Estimates, from a fitted model

Columns: ML-estimated formation enthalpy [eV/atom]; ML-estimated thermal conductivity [W/(m K)]; ML-estimated Youngs modulus [GPa]
Rb4LiErCl8 | -2.38 0.56 23.7
SmGeFeO5 | -2.51 3.68 158
BiTe3 | -0.12 5.6 41.8
Te2PdO7 | -0.97 7.7 129
K2Li2SeO5 | -1.82 1.32 51
Ho0.9Er0.1As | -1.62 3.42 133
Ni2Mo | -0.08 40.9 272
Al3Ir | -0.70 10.0 188
Nb1.0603Ta0.0677Se2 | -0.99 2.75 78
dichlorine tetroxide | 0.02 2.91 17.8
YIn2 | -0.56 16.1 83
K4CuI6 | -1.35 0.53 15.2
Sr2Si3 | -0.45 7.0 79
TaIr2 | -0.60 17.6 390
K2Bi2Mo3Pb2O17 | -1.68 1.20 64
Ni3H10O8 | -1.12 5.4 82
ZrFeAg2S4 | -0.86 0.80 59
Zn15SnTe11Se6 | -0.64 2.95 62
Mn2Ga2O7 | -2.00 5.2 250
CdEuO2 | -2.33 3.28 126
Mn2C | -0.11 13.8 256
Ge3Rh | -0.25 10.1 147
Fe6Br13 | -0.84 2.28 28.6
VGa | -0.30 19.2 195